According to ML-HSE06, FrGeIO₆ [P312, no. 149] has a reflectance below the gap of 0.069.
At the ML-HSE06 level, SrMn(AsO₄)₂ [C2/m, no. 12] shows a reflectance below the gap of 0.100.